Estimates from a network trained on simulations for possibly hypothetical materials (not simulated directly):

Calculations on CsCuWSe$_4$ (I$\bar{4}$) with ML-r2SCAN+rVV10 yield an estimated band gap of 1.39 eV. Calculations on Ga32BiAs8P23 (P-42m) with ML-r2SCAN+rVV10 yield a hole mass of 0.41 m_e.